crystal, space group, case, theory, remark, result
Zn-Ga compound Zn15Ga, "P-6m2, hexagonal", -, ML-r2SCAN, -, compression modulus 85 GPa
Sc2Pt2Zn, P4/mbm, (110) surface, ML-r2SCAN, -, work function 3.94 eV
MnCrF7 (manganese chromium fluoride), "C2221, orthorhombic", -, ML-r²SCAN+U, without LO-TO splitting, highest-frequency Γ mode without LO–TO splitting 718 cm⁻¹
"amorphous Sn–In–Ge–Si–O (22.2 at.% Sn, 8 at.% In, 2.8 at.% Ge, 1.7 at.% Si and 65.3 at.% O)", -, -, ML-r2SCAN, a learned potential made the glass, static dielectric constant 14.1
"PbHfxTi1−xO3 (x = 0.5)–BaTiO3 heterointerface, strained to Ba0.5Sr0.5TiO3 (001)", -, -, an ML model of a dielectric-dependent hybrid + spin-orbit coupling, this method failed a lab check, valence band offset of PbHf0.5Ti0.5O3 with respect to BaTiO3 0.73 eV
Mn2SbTe(110) slab, "P4/mmm, tetragonal", -, ML-r²SCAN+rVV10, -, surface energy γ 0.52 J/m^2
K2RbOBr, "P4/mmm, tetragonal", "pair of K_Br and Br_K antisite defects, charge: 0", ML-r2SCAN, -, ΔE for site exchange of a nearby atom pair 2.07 eV
MoZn on amorphous SiO2, -, -, ML-r2SCAN, a learned potential made the glass, work of adhesion Wad for rigid separation 0.39 J/m^2
ZrNi2Si2 on O-terminated diamond(001), -, -, ML-r²SCAN with HSE06 band edges, this method failed a lab check, φBn 3.11 eV
SrO(100)/Ag2ZnSnS4(103) junction, -, -, ML-r²SCAN+rVV10 with HSE06 band edges, -, valence band offset of SrO with respect to Ag2ZnSnS4 -0.71 eV
InP/In0.875Ga0.125As0.3125P0.6875 on In0.75Al0.25As(001), -, -, ML-HSE06 + spin-orbit coupling, this method failed a lab check, conduction band offset of In0.875Ga0.125As0.3125P0.6875 with respect to InP -0.15 eV
Ir4Fe4I3Cl21, "R32, rhombohedral", 300 K, ML-r²SCAN+U+rVV10, -, kL (no isotope scattering) 1.11 W/m-K